Machine-learning estimates, not calculations

surrogate HSE06 run on 4H-SiC in P63mc, nearest-neighbor pair of a Cu interstitial and Mg replacing a C atom (remark: shallow levels aren't counted) finished: charge transition level (+2/+1) below the conduction band minimum = 2.56 eV
estimated HSE06 run on Al2O3 in R-3c, interstitial Ta atoms in the 0 charge state, corundum finished: activation energy for migration = 2.19 eV
ML-estimated r2SCAN run on GaN in P63mc, Sn on interstitial sites [0], wurtzite finished: energy barrier for diffusion (excluding formation) = 1.41 eV
ML-predicted HSE06 run on C in Fd-3m, one Ni atom in an interstitial position and the O interstitial on neighbouring sites (remark: shallow levels aren't counted) finished: +1/0 thermodynamic level below the CBM = 3.32 eV
ML-predicted HSE06 run on HfO2 in Pca21, complex of a La_Hf substitution and a Na_i interstitial finished: binding energy with the Fermi level at the conduction band's bottom = 0.34 eV
ML-HSE06 run on wurtzite ZnO in P63mc, Fe in place of one Zn atom next to substitutional In on the Zn sublattice (remark: shallow levels aren't counted) finished: transition level above valence band (+2/+1) = 1.31 eV
estimated HSE06 hybrid DFT run on α-quartz silicon dioxide in P3221, complex of Li in an interstitial position and vanadium in an interstitial position (remark: shallow levels aren't counted) finished: (0/+1) thermodynamic transition level above the valence band edge = 5.15 eV
ML-r2SCAN run on silicon, Sc_int in charge state +3 finished: activation energy for migration = 1.37 eV
ML-predicted HSE06 run on crystalline InGaZnO4, with Ga and Zn ordered in rows, Ta on the Zn site beside Li replacing a Zn atom (remark: shallow levels aren't counted) finished: (+2/+1) level measured from the valence band maximum = 2.76 eV
ML-estimated HSE06 run on CuAu-type InGaAs2, extra Na atom between lattice sites and interstitial Mn side by side, an ordered alloy finished: fixed-charge binding energy (q = +2) = -0.07 eV
estimated HSE06 run on GaAs in F-43m, Ta in interstitial configuration, q = +3, zinc-blende finished: migration barrier = 1.87 eV
ML-estimated HSE06 run on SiGe, ordered as zinc blende (the real alloy is random), P at a site normally held by Ge and the Ni_i defect side by side finished: binding energy of the -1 complex = 0.13 eV
estimated HSE06 run on Y2O3 in Ia-3, P_Y + V_Y complex with charge -1, bixbyite finished: migration barrier = 3.21 eV
ML-estimated HSE06 run on BN in F-43m, La atom at an interstitial site, q = +3, zinc-blende finished: long-range migration barrier = 3.09 eV
estimated HSE06 run on monoclinic ZrO2 in P21/c, 1NN complex of W at a site normally held by Zr with Nb at a site normally held by Zr (remark: shallow levels aren't counted) finished: +2/+1 thermodynamic level below the CBM = 1.86 eV
ML-predicted HSE06 run on AlN in P63mc, +3 state of interstitial Ta, wurtzite finished: kinetic barrier to long-range diffusion = 1.79 eV
ML-predicted HSE06 run on Ge-I, interstitial Ni beside Te on the Ge site finished: binding energy (attraction positive) for Te_Ge(+2) + Ni_i(0) + e⁻ → Te_Ge–Ni_i(+1) = -0.01 eV
ML-estimated HSE06 run on zinc-blende InP in F-43m, Zr at a site normally held by In immediately neighbouring N on the P sublattice finished: stabilization energy of the pair in N_P(0) + Zr_In(+1) → N_P–Zr_In(+1) = 0.06 eV
surrogate HSE06 run on HfZrO4 in Pc, O at an interstitial site in the first coordination shell of Zn on the Hf sublattice, an ordered alloy finished: charge-neutral pair binding energy = 1.48 eV
ML-estimated HSE06 run on β-Ga2O3, 0 state of Zn on interstitial sites finished: migration barrier = 0.42 eV
ML-estimated HSE06 run on 2H-WSe2 in P63/mmc, complex of N in place of one Se atom and an extra, interstitial Fe atom (remark: shallow levels aren't counted) finished: distance of the +1/0 level below the conduction band = 0.43 eV
surrogate HSE06 run on rhombohedral LaAlO3 in R-3c, Sr on La's site next to Y on La's site (remark: shallow levels aren't counted) finished: charge transition level (0/-1) below the conduction band minimum = 5.03 eV
ML-estimated HSE06 run on β-Si3N4, B_Si-Mn_Si pair finished: energy released by the reaction B_Si(-1) + Mn_Si(+1) → B_Si–Mn_Si(0) = 0.98 eV
surrogate HSE06 run on fluorite CaF2, Ba at a site normally held by Ca paired with the Cl_F substitutional defect at nearest-neighbour distance finished: binding energy (positive if they attract) (between neutral defects) = 0.35 eV